Surrogate-model predictions

3C-silicon carbide, diffusion of the Ba_Si-V_Si complex, neutral charge state / ML-predicted r²SCAN / migration barrier 4.67 eV
ZrO2 in P42/nmc, B migration by the interstitial mechanism, tetragonal, charge -1 / surrogate r²SCAN / migration barrier 1.62 eV
anatase titanium dioxide, diffusion of the As_O-V_O complex, 1+ charge state / estimated HSE06 / migration barrier 2.19 eV